At the ML-r2SCAN+rVV10 level, AgAlTeSe (space group Cc) (at 300 K) shows an isotopically pure lattice thermal conductivity of 0.93 W/m·K. At the ML-r2SCAN with HSE06 band edges level, PdTe on ZnO(0001) (remark: this method failed a lab check) shows an n-type Schottky barrier of -0.45 eV. At the ML-r2SCAN+rVV10 with HSE06 band edges level, the perovskite GdScO3(110)/cubic Ge(110) interface, coincidence cell 2 (remark: 4f levels left out) shows a VBM of the film relative to the substrate of -3.56 eV. According to ML-r2SCAN+rVV10 with HSE06 band edges, an Al dopant on a Si site (Al_Si) in Y2SrSi2S8 (space group Cc) (remark: further charges may be stable) has an E(0/-1) - E_VBM of 0.77 eV. According to ML-r2SCAN+rVV10, amorphous zinc tungsten germanium oxide (Zn0.51W0.29Ge0.2O1.78) (remark: a learned potential made the glass) has a formation energy of -1.90 eV per atom. According to ML-DD-r2SCANH with spin-orbit coupling, C4H12O3P2 (space group C2/c) has an estimated band gap of 9.94 eV. At the ML-r2SCAN level, Ba7CaAl12GeO24 (space group R3m) shows a bulk modulus B0 of 91 GPa. According to ML-r2SCAN, the (100) CdSiGePt7 surface (space group F-43m) has a work function Φ of 4.92 eV. At the ML-r2SCAN level, the Zr2Pd/InP(110) contact shows an interface energy E_int of -0.89 J/m2. At the ML-r2SCAN level, Al2LiRaAsS3 (space group Iba2) shows an estimated band gap of 2.54 eV. According to ML-r2SCAN+rVV10 with HSE06 band edges, P63/mmc Co(0001) on Fm-3m Li2Se(110) (remark: this method failed a lab check) has an n-type Schottky barrier of 0.99 eV. At the ML-r2SCAN with HSE06 band edges level, Bi vacancy in Sr2Bi2O5 (space group P21/c) (remark: further charges may be stable) shows an E(0/-1) - E_VBM of 1.09 eV.